Estimates, from a fitted model

For each compound: ML-estimated band gap [eV]; ML-estimated atomic volume Ω [Å³]; ML-estimated Debye temperature [K]
Ta2Tl3Ag3Se8 (C2/c): 1.66 27 117
Bi2SBr2O11: 3.92 15.1 238
CsGdHgO₃: 3.57 19.6 201
B₄Fe₃BiO₁₂ (R32): 2.46 10.2 492
GdTaTl₂S₇: 1.54 25 187
Li₁₀MnTi₂NiO₁₂: 2.30 8.6 683
Rb₂PtAg₂S₄: 1.86 26 163
SrGa₂GeS₆: 3.24 22 285
Al₀.₂Cd₀.₉₅Sb₀.₀₅Te₀.₈: 1.40 31 165
Ba₀.₀₃Sr₂.₉₇N₀.₉₂O₀.₀₆Sb: 1.16 28 289
Cs2AgBi0.04Sb0.96Br6 (Fm-3m): 2.14 36 140
Sm₂MnNi₀.₉₈Fe₀.₀₂O₆ (P2₁/c): 1.50 11.2 431
Ce₀.₈Nd₀.₂N (Fm3̄m): 0.91 16.3 381
P₁.₉₅As₀.₀₅PtO₇: 2.58 12.3 409
Ca₂TeS₅ (Pna2₁): 2.03 23 272
Mg₀.₆₈Mn₀.₃₂SiN₂ (Pna2₁): 4.25 11.0 778
Sn₃Ge₁₂Rh₈S₂₂: 1.18 19.3 306
Cs₂AgBi₀.₀₇Sb₀.₉₃Br₆: 2.14 36 140
PtSSe: 0.85 19.3 225
Na2Al2SnS6: 2.87 24 242
TlCuO (Fddd): 1.38 18.4 161
CrLi(PO3)2: 3.32 11.5 517
KMo₂O₇Rb: 3.65 16.8 246
CuBiO2Cl: 1.67 16.5 245
K₂Hg₃O₄: 2.50 18.8 167
Ba₄GdBi₂Br₇O₅: 3.36 26 175
K0.03Rb0.97GdS2 (R-3m): 3.82 28 255
KMgAs₀.₉P₀.₁: 1.33 27 305
Zr₁.₂₈Ta₀.₇₂N₃.₀₃O₀.₁₂: 1.83 11.4 497
CdF₁₀C₄S₂: 5.14 14.3 199
CdSn₀.₈₅Ge₀.₁₅As₂: 0.29 27 230
Ce₀.₉₉La₀.₀₁TbTe₃: 0.67 32 189